Compound  Symmetry  System  Method  Mean electron mass [electron masses]
triclinic C20H40N4As2  P-1  -  ML-r²SCAN+rVV10  4
orthorhombic Na2LiPS4  Fddd  -  ML-r²SCAN+rVV10  0.8
Cu2BeSiTeS3  Cm  -  ML-r2SCAN  0.5
tetragonal Ba8TlCuSb4TeSe5  I-4  carriers: both  ML-HSE06 with spin-orbit coupling where it matters  0.6
monoclinic C15H22N2  P2_1  -  ML-r²SCAN+rVV10  5
monoclinic B11H11ClO2  P2_1/m  -  ML-r²SCAN+rVV10  5
triclinic SrLi3Tl2Ag2Hg3Br15  P-1  -  ML-r²SCAN+rVV10  0.8
Mg3Mn3O8  C2/m  -  ML-r²SCAN+U  1.7
LaInOSe2  P4/nmm  -  ML-r2SCAN  0.3
trigonal GeS2  P3_121  -  ML-r2SCAN  0.7
tetragonal SrZrWO6  P4_2nm  -  ML-r2SCAN  2.0
monoclinic C5H6BrClCo4  C2/c  -  ML-r²SCAN+rVV10  6